ML estimates for possibly hypothetical materials (not calculations)

We ran ML-HSE06+SOC on the Zn0.625Cd0.375Se0.875Te0.125–In0.3125Al0.6875As0.8125Sb0.1875 heterointerface, (001) orientation, at the in-plane lattice constant of In0.5Al0.5As and found that its predicted second layer's gap is 1.55 eV. When the InxAl1−xP (x = 0.6875)–In0.0625Al0.8125Ga0.125As heterointerface, (110) orientation, at the in-plane lattice constant of Zn0.5625Cd0.4375Te is calculated with ML-HSE06+SOC, the predicted second layer's gap is 0.593 eV. When the CdxMg1−xS (x = 0.75)–InxAl1−xP (x = 0.8125) heterointerface, (001) orientation, at the in-plane lattice constant of GaAs is calculated with ML-HSE06+SOC, the predicted second layer's gap is 1.85 eV. When the GaAs1−xSbx (x = 0.0625)–Al0.375Ga0.625As0.75P0.25 heterointerface, (110) orientation, at the in-plane lattice constant of Ge is calculated with ML-HSE06+SOC, the predicted second layer's gap is 1.94 eV. When the In0.5Al0.5As0.8125Sb0.1875–AlAs1−xSbx (x = 0.4375) heterointerface, (001) orientation, at the in-plane lattice constant of GaAs is calculated with ML-HSE06+SOC, the predicted second layer's gap is 1.20 eV. When the InAs1−xPx (x = 0.625)–AlxGa1−xAs (x = 0.375) heterointerface, (001) orientation, at the in-plane lattice constant of AlAs0.0625P0.9375 is calculated with ML-HSE06+SOC, the predicted second layer's gap is 1.70 eV. When In0.0625Ga0.9375Sb/In0.6875Ga0.3125As0.375P0.625 on GaSb(001) is calculated with ML-HSE06+SOC, the predicted second layer's gap is 0.505 eV. We ran ML-HSE06+SOC on the InP1−xSbx (x = 0.375)–Al0.875Ga0.125As0.75Sb0.25 heterointerface, (001) orientation, at the in-plane lattice constant of Al0.3125Ga0.6875Sb and found that its predicted second layer's gap is 1.01 eV. When the In0.1875Al0.125Ga0.6875As0.625P0.375–InxGa1−xP (x = 0.5) heterointerface, (001) orientation, at the in-plane lattice constant of GaAs is calculated with ML-HSE06+SOC, the predicted second layer's gap is 1.94 eV. We ran ML-HSE06+SOC on the GaAs–In0.6875Al0.3125As0.875Sb0.125 heterointerface, (110) orientation, at the in-plane lattice constant of GaSb and found that its predicted second layer's gap is 0.561 eV. We ran ML-HSE06+SOC on the Ge–InxAl1−xP (x = 0.6875) heterointerface, (001) orientation, at the in-plane lattice constant of GaAs and found that its predicted second layer's gap is 2.10 eV. When the AlAs1−xSbx (x = 0.9375)–InxAl1−xAs (x = 0.8125) heterointerface, (110) orientation, at the in-plane lattice constant of InAs is calculated with ML-HSE06+SOC, the predicted second layer's gap is 0.571 eV. We ran ML-HSE06+SOC on the AlxGa1−xAs (x = 0.125)–InxGa1−xP (x = 0.9375) heterointerface, (001) orientation, at the in-plane lattice constant of GaSb and found that its predicted second layer's gap is 0.86 eV. When ZnTe/In0.8125Al0.1875P on InP(001) is calculated with ML-HSE06+SOC, the predicted second layer's gap is 1.69 eV. When the In0.125Al0.875As0.8125Sb0.1875–AlAs1−xSbx (x = 0.3125) heterointerface, (001) orientation, at the in-plane lattice constant of GaAs is calculated with ML-HSE06+SOC, the predicted second layer's gap is 1.31 eV. We ran ML-HSE06+SOC on the Si1−xGex (x = 0.65625)–InxAl1−xP (x = 0.8125) heterointerface, (001) orientation, at the in-plane lattice constant of Si0.21875Ge0.78125 and found that its predicted second layer's gap is 1.77 eV.